Every entry in this file is a machine-learned estimate of what the listed functional would return, not a calculated or measured result. Some random noise has been added.

Entry for the 1NN complex of Si on the Te sublattice with the Fe interstitial in CdTe: ML-HSE06 pair binding energy (neutral charge states, negative if unbound) = 2.5 eV.
The entry for Si substituting for P adjacent to one As atom in place of a host Ga atom in GaP (F-43m) records the ML-HSE06 neutral-pair binding energy as 2.7 eV.
The binding energy (separated minus paired, all defects neutral) that ML-HSE06 assigns to the 1NN complex of one Pd atom in an interstitial position with the As-on-Si substitution in Si3N4 is 1.4 eV.
For InGaZnO4 containing the Cr_Ga substitutional defect and a vacant In site as nearest neighbours, the ML-HSE06 neutral-pair binding energy is 1.87 eV.
Evaluating the pair dissociation energy (energy needed to split the neutral pair into isolated neutral defects) for the 1NN complex of Mo at a site normally held by In with one Te atom in place of a host O atom in bixbyite In2O3 with ML-HSE06 gives 0.56 eV.
For Cl occupying one O site directly beside the Nb_i defect in θ-Al2O3, we find the ML-HSE06 binding energy (cost of moving the two defects far apart, all species neutral) to be -0.6 eV.
The ML-HSE06 prediction for the defect-defect binding energy of bixbyite Y2O3 containing Mo at an interstitial site and the Na interstitial as nearest neighbours (remark: all defects neutral) is 0.9 eV.
When zinc-blende GaAs containing the S_As substitutional defect and an interstitial Pd atom as nearest neighbours is treated with ML-HSE06, the binding energy (neutral pair relative to its separate neutral parts, positive if bound) is 0.6 eV.
When W substituting for Ti paired with a single H atom replacing O at nearest-neighbour distance in rutile TiO2 is treated with ML-HSE06, the neutral complex binding energy is -0.6 eV.
